Surrogate-model predictions

ML-estimated r2SCAN+rVV10 gives P-3m1 Sb2Te(0001) on R-3m B(10-11) (remark: this method failed a lab check: work of separation) an ideal work of separation (W_sep) of 1.82 J/m^2.

ML-estimated r2SCAN+rVV10 gives copper indium sulfide (110) (I-42d) on an AlInP2 (100) (P-4m2) [zincblende (110)] substrate an ideal work of separation (W_sep) of 1.75 J/m^2.

ML-estimated r2SCAN+rVV10 predicts that ThRh3 (110) (Pm-3m) on a VNi3 (001) (I4/mmm) substrate has an ideal work of separation (W_sep) of 5.02 J/m^2.

ML-estimated r2SCAN+rVV10 predicts that BaAg2 (121) (Imma) on a nickel antimonide (10-11) (P63/mmc) substrate has an ideal work of separation (W_sep) of 1.69 J/m^2.